Estimates for ideal, clean interfaces

V2O5 (001) grown on Li2Se (111); ML-estimated r2SCAN+rVV10; work per unit area to separate the interface into two free surfaces 0.57 J/m²
BAs (111)B grown on InN (0001)A; ML-estimated r2SCAN+rVV10; work per unit area to separate the interface into two free surfaces 4.07 J/m²
Fe (111) grown on BAs (111)A; ML-estimated r2SCAN+rVV10 (remark: this method failed a lab check: work of separation); work per unit area to separate the interface into two free surfaces 3.81 J/m²
MoB2 (10-14) grown on Y2BiO2 (101); ML-estimated r2SCAN+rVV10; work per unit area to separate the interface into two free surfaces 1.42 J/m²
Al (111) grown on HfH2 (112); ML-estimated r2SCAN+rVV10; work per unit area to separate the interface into two free surfaces 2.14 J/m²
SnO2 (101) grown on CaPdF6 (11-20); ML-estimated r2SCAN+rVV10; work per unit area to separate the interface into two free surfaces 1.28 J/m²
Pm-3m NdCd(110) on Pnnm Pd2B(101); ML-estimated r2SCAN+rVV10; work per unit area to separate the interface into two free surfaces 2.91 J/m²
hexagonal Co (0001) grown on SrCaSn (001); ML-estimated r2SCAN+rVV10 (remark: this method failed a lab check: work of separation); work per unit area to separate the interface into two free surfaces 1.96 J/m²